Output of a DFT surrogate

## FeCr₃Mo₂ (space group R3̄m, No. 166)
ML-r²SCAN results
bulk modulus: 250 GPa